Learned estimates of DFT results for known or invented materials (not first-principles results)

PbSeBr$_2$ (space group No. 52) | ML-r²SCAN+rVV10 shifted to the HSE06 gap | predicted absorption onset energy minus bandgap: 0.175 eV
SrNi (space group Pm-3m) | ML-r2SCAN | net magnetization: 0.005 T